Output of a DFT surrogate:

ML-r2SCAN with hybrid band edges predicts that a film of a-Ga0.7Sr0.3O1.35 on 4H-SiC (remark: a learned potential made the glass; this method failed a lab check) has an electron barrier of -0.58 eV. ML-r2SCAN with hybrid band edges predicts that amorphous Zr0.7Ti0.3O1.71N0.19 on monolayer WS2 (remark: a learned potential made the glass; this method failed a lab check) has an electron barrier of 0.80 eV. ML-r2SCAN with hybrid band edges gives amorphous In0.9Nb0.1O1.6 on Si (remark: a learned potential made the glass; this method failed a lab check) an electron barrier of -1.21 eV. ML-r2SCAN with hybrid band edges gives a film of a-Ge2Sc2O7 on gallium nitride (remark: a learned potential made the glass; this method failed a lab check) an electron barrier of 1.57 eV. ML-r2SCAN with hybrid band edges gives a film of a-Si0.6Y0.4N1.2 on 4H-SiC (remark: a learned potential made the glass; this method failed a lab check) an electron barrier of 0.65 eV. ML-r2SCAN with hybrid band edges gives a film of a-Ta0.6Si0.4O2.3 on 1L-MoS2 (remark: a learned potential made the glass; this method failed a lab check) an electron barrier of 1.33 eV. ML-r2SCAN with hybrid band edges gives a film of a-Tm0.8In0.2O1.29N0.14 on 4H-SiC (remark: a learned potential made the glass; this method failed a lab check; 4f levels left out) an electron barrier of -0.73 eV. ML-r2SCAN with hybrid band edges predicts that amorphous GeHfO4 on 4H-SiC (remark: a learned potential made the glass; this method failed a lab check) has an electron barrier of 0.58 eV. ML-r2SCAN with hybrid band edges gives a film of a-Al0.8Ge0.2O0.97N0.42 on 4H-SiC (remark: a learned potential made the glass; this method failed a lab check) an electron barrier of 0.31 eV. ML-r2SCAN with hybrid band edges gives a film of a-Lu0.7Zr0.3O1.65 on 4H-SiC (remark: a learned potential made the glass; this method failed a lab check) an electron barrier of 0.30 eV. ML-r2SCAN with hybrid band edges predicts that a film of a-Mg0.9Y0.1O0.64N0.27 on silicon (remark: a learned potential made the glass; this method failed a lab check) has an electron barrier of 0.53 eV. ML-r2SCAN with hybrid band edges gives a film of a-Hf2La2O7 on 1L-MoSe2 (remark: a learned potential made the glass; this method failed a lab check) an electron barrier of 3.00 eV. ML-r2SCAN with hybrid band edges gives a film of a-Lu0.8Hf0.2O1.6 on SiGe (remark: a learned potential made the glass; this method failed a lab check) an electron barrier of 2.18 eV. ML-r2SCAN with hybrid band edges gives a film of a-La0.6Sc0.4O1.5 on gallium nitride (remark: a learned potential made the glass; this method failed a lab check) an electron barrier of 1.73 eV. ML-r2SCAN with hybrid band edges predicts that a film of a-Tb0.9Ta0.1O1.37N0.15 on 4H-SiC (remark: a learned potential made the glass; this method failed a lab check; 4f levels left out) has an electron barrier of -0.01 eV. ML-r2SCAN with hybrid band edges predicts that a film of a-Hf0.9Y0.1O1.95 on 1L-MoSe2 (remark: a learned potential made the glass; this method failed a lab check) has an electron barrier of 2.03 eV. ML-r2SCAN with hybrid band edges predicts that a film of a-B0.9Hf0.1O1.1 on germanium (remark: a learned potential made the glass; this method failed a lab check) has an electron barrier of 4.50 eV. ML-r2SCAN with hybrid band edges gives a film of a-Pr0.6Al0.4O1.5 on gallium nitride (remark: a learned potential made the glass; this method failed a lab check; 4f levels left out) an electron barrier of 1.86 eV. ML-r2SCAN with hybrid band edges gives a film of a-Ga0.9Sr0.1O1.45 on gallium nitride (remark: a learned potential made the glass; this method failed a lab check) an electron barrier of 0.58 eV. ML-r2SCAN with hybrid band edges predicts that a film of a-Si0.8Zn0.2O1.8 on gallium nitride (remark: a learned potential made the glass; this method failed a lab check) has an electron barrier of 2.99 eV. ML-r2SCAN with hybrid band edges predicts that a film of a-BLaO3 on indium arsenide (remark: a learned potential made the glass; this method failed a lab check) has an electron barrier of 4.06 eV. ML-r2SCAN with hybrid band edges gives a film of a-Ba0.9Si0.1O1.1 on InAlAs2 (remark: a learned potential made the glass; this method failed a lab check) an electron barrier of 1.13 eV. ML-r2SCAN with hybrid band edges gives a film of a-Mg2N2O7 on 4H-SiC (remark: a learned potential made the glass; this method failed a lab check) an electron barrier of 1.26 eV. ML-r2SCAN with hybrid band edges predicts that a film of a-La0.8Sm0.2O1.5 on gallium nitride (remark: a learned potential made the glass; this method failed a lab check; 4f levels left out) has an electron barrier of 1.61 eV. ML-r2SCAN with hybrid band edges predicts that amorphous Zn0.9Ti0.1O1.1 on 4H-SiC (remark: a learned potential made the glass; this method failed a lab check) has an electron barrier of -1.60 eV. ML-r2SCAN with hybrid band edges gives amorphous La0.8Er0.2O0.91N0.39 on GaN (remark: a learned potential made the glass; this method failed a lab check; 4f levels left out) an electron barrier of 0.60 eV. ML-r2SCAN with hybrid band edges predicts that a film of a-B0.7Zr0.3ON0.43 on AlGaAs2 (remark: a learned potential made the glass; this method failed a lab check) has an electron barrier of 1.39 eV. ML-r2SCAN with hybrid band edges gives a film of a-Sn0.9Si0.1O2 on germanium (remark: a learned potential made the glass; this method failed a lab check) an electron barrier of -0.51 eV. ML-r2SCAN with hybrid band edges predicts that a film of a-Ba0.6La0.4O0.87N0.22 on gallium nitride (remark: a learned potential made the glass; this method failed a lab check) has an electron barrier of 0.24 eV. ML-r2SCAN with hybrid band edges predicts that amorphous Si0.9Hf0.1S2 on GaN (remark: a learned potential made the glass; this method failed a lab check) has an electron barrier of 2.21 eV. ML-r2SCAN with hybrid band edges gives a film of a-Sc0.6Si0.4O1.7 on 1L-MoS2 (remark: a learned potential made the glass; this method failed a lab check) an electron barrier of 2.65 eV. ML-r2SCAN with hybrid band edges predicts that amorphous Nb2Si2O9 on SiGe (remark: a learned potential made the glass; this method failed a lab check) has an electron barrier of 0.97 eV.